Estimates for ideal, clean interfaces

Compound  Functional  Work of separation [J/m²]
VRh3(100) on top of Zr3Te(100)  estimated r²SCAN+rVV10  3.72